# Estimates from a network trained on simulations for known or invented materials (not simulated directly)

When a-La$_{0.42}$Si$_{0.3}$Al$_{0.28}$O$_{x}$ is calculated with ML-r2SCAN (remark: a learned potential made the glass), the predicted energy gap including band tails is 4.39 eV.
We ran ML-r2SCAN on a-Mg$_{0.49}$Si$_{0.39}$Sr$_{0.12}$O$_{x}$ (remark: a learned potential made the glass) and found that its predicted energy gap including band tails is 4.20 eV.
When a-Se$_{0.74}$Te$_{0.14}$Ge$_{0.08}$Ga$_{0.04}$ is calculated with ML-HSE06 (remark: a learned potential made the glass), the predicted E$_{g}$ excluding tail states is 1.87 eV.
We ran ML-HSE06 on amorphous Ge22S68Te10 (remark: a learned potential made the glass) and found that its predicted E$_{g}$ excluding tail states is 2.66 eV.
We ran ML-r2SCAN on amorphous silicon aluminum tantalum oxynitride (Si$_{0.53}$Al$_{0.24}$Ta$_{0.23}$O$_{1.147}$N$_{0.565}$) (remark: a learned potential made the glass) and found that its predicted energy gap including band tails is 2.61 eV.
When a-Si$_{0.75}$Al$_{0.25}$O$_{x}$ is calculated with ML-r2SCAN (remark: a learned potential made the glass), the predicted energy gap including band tails is 4.91 eV.
We ran ML-r2SCAN on glassy Y0.53Si0.42Al0.05OxNy (N/(N+O) = 0.12) (remark: a learned potential made the glass) and found that its predicted energy gap including band tails is 3.88 eV.
We ran ML-r2SCAN on amorphous lanthanum silicon yttrium oxynitride (La$_{0.59}$Si$_{0.33}$Y$_{0.08}$O$_{1.211}$N$_{0.303}$) (remark: a learned potential made the glass) and found that its predicted energy gap including band tails is 3.24 eV.